A fitted model's guesses

[ML-DFT (r2SCAN)] monoclinic Pd3SnO8 [P2_1/c, #14]: estimated electronic band gap = 0.58 eV